Estimates, from a fitted model

For each compound: ML-estimated band gap [eV]; ML-estimated formation enthalpy [eV/atom]; ML-estimated bulk modulus [gigapascals]
Hg₂SnS₄ 1.9 -0.36 38
Na₂MnSn₃S₈ 1.7 -0.80 36
TaAlS₄ (P2/c) 1.6 -1.14 45
Sr₂FeLaO₆ 1.3 -2.76 120
Na0.6K2.4ZnB5O10 4.1 -2.50 38
AlS9SbTb4 2.2 -1.81 66
Mg₃(PSe₄)₂ 2.3 -0.79 33
Rb₃Y₂DyTe₆ 2.2 -1.58 29
Ga₀.₃₄Al₀.₆₆As₀.₇₆Sb₀.₂₄ 1.7 -0.45 70
Au0.25Ni0.75In5Te8 0.63 -0.37 29
Tl4CuSb2Cl12 1.7 -1.00 21
Ba₀.₀₄Ca₀.₉₆SeS₃ (P2₁/m) 2.2 -1.00 33
NdV₂Ca₀.₁Bi₀.₉O₈ 2.7 -2.59 100
Bi₂SiCo₀.₈Mn₀.₂O₆ 2.4 -1.87 80
EuSnBeS₄ (Ama2) 2.1 -1.30 45
SrCdO₂ (Pnma) 3.0 -2.21 110
Ag₂CuTaSe₄ 2.2 -0.49 25
Ca₃Ti₅O₉F₈ 3.7 -3.61 100
Ce₈P₂S₁₅ 2.2 -2.06 64
Na0.3Cs0.7LaRu2O6 0.37 -2.00 140
AlZnFeO₄ 2.4 -2.40 190
RbTmHg₀.₅Mg₀.₅S₃ (Cmcm) 3.1 -1.72 42
PrAlGe₃Sb₂O₁₂ 4.0 -2.24 70
Cr₂C₂.₈₅N₆O₀.₁₅ 2.2 -0.16 90